# Machine-learning estimates for possibly hypothetical materials (not first-principles results)

We ran ML-HSE06 on a learned potential's paths on oxygen vacancy migration in Zr3TiO8 (space group Immm, orthorhombic) (ion charge: -2, path: the easiest) and found that its activation barrier for hopping is 0.79 eV.